Machine-learning estimates, not calculations

crystal, theory, remark, work of separation [J/m²]
ZrW2 (111)/NbSi2 (10-10) interface, ML-predicted r2SCAN+rVV10, -, 5.04
MnAl (001)/ZnGa2Se4 (100) interface, ML-predicted r2SCAN+rVV10, this method failed a lab check: work of separation, 1.4
Ti2O (10-10)/hexagonal C (0001) interface, ML-predicted r2SCAN+rVV10, -, 1.51
Sc2C (01-11)/Nb2B3 (010) interface, ML-predicted r2SCAN+rVV10, -, 4.12